| Compound | Symmetry | Method | Electron effective mass [m_e] |
|---|---|---|---|
| monoclinic K2CaHfSe4 | P2/m | ML-r2SCAN+rVV10 | 0.5 |